Estimates, from a fitted model

For each compound: ML-estimated formation energy [eV atom⁻¹]; ML-estimated Young's modulus [GPa]
tetragonal CoAsPt<sub>2</sub> [P4/mmm, tetragonal]: -0.30, 157
Eu<sub>4</sub>Pb: -0.46, 30.6
Cs2NaSmBr6: -2.17, 21.7
Cs<sub>2</sub>ReI<sub>6</sub>: -0.88, 15.3
Na<sub>2</sub>Ba<sub>2</sub>Te<sub>3</sub>O<sub>9</sub>: -1.95, 47.6
Tl<sub>6</sub>Pb<sub>5</sub>Br<sub>16</sub>: -0.96, 20.4
Y<sub>3</sub>Ni<sub>4</sub>: -0.44, 82
SnGeO<sub>3</sub>: -1.74, 74
V<sub>2</sub>In: 0.00, 193
Ce<sub>6</sub>CoO<sub>13</sub>: -3.48, 184
MoN<sub>2</sub>: -0.25, 459
CaSc2: -0.04, 47.6
Zr<sub>4</sub>In: -0.26, 117
Hf3Zn3WBr3N7: -1.13, 94
Sr<sub>2</sub>ZnO<sub>3</sub>: -2.65, 132
SrCe<sub>0.97</sub>Y<sub>0.03</sub>O<sub>2.975</sub>: -3.53, 146
Ti<sub>4</sub>Pd: -0.25, 136
SnCN2: 0.21, 59
monoclinic NiH<sub>8</sub>Br<sub>2</sub>O<sub>4</sub> [P2<sub>1</sub>/c, monoclinic]: -0.97, 30.1
Tl<sub>3</sub>SbSe<sub>3</sub>: -0.35, 17.3
Ho<sub>2</sub>Te<sub>4</sub>S<sub>11</sub>: -0.65, 37.9
H4BrClO4: -0.32, 16.2
Ca<sub>3</sub>V<sub>2</sub>H<sub>4</sub>O<sub>10</sub>: -2.39, 81
HfAg<sub>3</sub>PS<sub>6</sub>: -0.67, 40.1
CsSrCl3: -2.66, 27.1
Ti<sub>0.92</sub>C<sub>0.08</sub>N<sub>0.96</sub>: -1.70, 465
Y<sub>5</sub>Se<sub>7</sub>: -2.15, 72
Cd2Zn11: -0.03, 95
hexagonal Cs<sub>8</sub>GeSe<sub>6</sub> [P6<sub>3</sub>cm, hexagonal]: -1.26, 16.2
Br2O5: 0.03, 28.3
AsO<sub>0.054</sub>Se<sub>0.846</sub>: -0.14, 24.6
PN: -0.02, 138